According to ML-r2SCAN+rVV10, monoclinic La2SiO5(010) deposited on PbFCl-type LaSF(001) has a shortest distance across the interface of 2.3 Å. According to ML-r²SCAN, the Ba-Ni-Rh-Zn compound Ba2NiRhZn4 (Amm2) has a bandwidth of hyperbolic dispersion of 0.00 eV. At the ML-r²SCAN level, Rh3Ge2Sb (P6/mmm) shows an rms band velocity at the Fermi level of 7.7 ×10⁵ m/s. According to ML-r2SCAN with HSE06 band edges, Hf3Rh5 in contact with SiGe(110) (remark: this method failed a lab check) has a ΦBp of 0.3 eV.